Estimates, from a fitted model

# ML-estimated band gap [electron-volts]; ML-estimated volume per atom [Å³]; ML-estimated enthalpy of formation [eV per atom]; ML-estimated thermal conductivity [W/(m K)]; ML-estimated bulk modulus [GPa]
Tb(NaS)₃: 3.23 23.0 -1.72 2.07 38
BiMn₀.₉₉Cd₀.₀₁VO₅: 1.82 14.05 -2.02 1.71 53
P2As5: 0.22 21.6 0.00 7.1 32
Sr2Mn2AgAs3: 0.68 23.5 -0.78 2.68 49
Rb3ErCdTe3Se: 2.19 37.5 -1.28 0.52 19
NaNiAs₀.₀₈P₀.₉₂O₄: 4.43 11.23 -2.19 3.34 80
Nb0.9Co0.1O2: 1.07 11.94 -2.71 2.23 200
K₂Te₀.₂Os₀.₈Br₆: 1.69 31.8 -1.10 0.465 14
hexagonal Zn₀.₉₃₃Cd₀.₀₆₇Te (P6₃mc): 2.24 28.5 -0.60 4.27 50
cubic In₅Ag₀.₈₃Cu₀.₁₇S₈ (Fd3̄m): 1.58 22.5 -0.68 2.44 71
Cs₀.₉Rb₀.₁YTe₃O₈: 3.44 17.82 -1.85 1.06 37
ZnTe₈HgSn₂Cu₄: 0.53 28.5 -0.24 1.59 49
Lu₀.₃₂Yb₀.₆₈VO₄: 3.68 12.94 -3.15 4.24 140
Co₂BSb₃O₁₂: 2.24 11.16 -1.66 6.2 150
Tm(AgTe)3: 0.56 26.6 -0.61 0.419 45
GaNi₃P₂I₁₅: 1.67 36.7 -0.31 0.65 13
InSb₀.₉₀₄Bi₀.₀₉₆: 0.10 34.2 -0.13 3.96 48
SrTiSiO₅: 3.57 12.17 -3.32 2.69 120
Ba₂Mg₄V₆CoO₂₂: 2.08 12.98 -2.71 2.18 77
In0.8Ga0.2Sb: 0.24 32.9 -0.15 5.8 49
monoclinic Rb₂Sm₄Cu₁.₆Ag₂.₄S₉ (C2/m): 1.90 23.5 -1.56 0.82 52
Pb3CoV2O9: 1.88 13.83 -1.84 1.35 67
Rb3Sb0.85Bi1.15Cl9 (P321): 2.69 32.0 -1.54 0.344 16
Cs₃PSe₄: 2.68 38.0 -1.11 0.59 14
BaBi₂Se₄: 0.66 30.4 -0.87 0.61 35
Cu₀.₀₇₅Ag₀.₄₂₅GeSr₁.₇₅Te₄: 0.82 31.8 -0.98 0.464 31
Cd0.95In0.05O: 2.67 13.14 -1.35 5.2 140
K₅TiCr₃SeO₁₂: 2.33 14.93 -2.24 1.66 58
rhombohedral CrGe₀.₃Sn₀.₇Te₃ (R3̄): 0.14 28.3 -0.31 0.92 36
PbS₀.₂Se₀.₈: 0.24 28.2 -0.49 1.42 52
Al₀.₉₅In₀.₀₅KS₂: 4.09 25.3 -1.54 1.64 26
Yb₂Ce₆FeSb₂S₁₆: 1.45 23.0 -1.86 0.90 66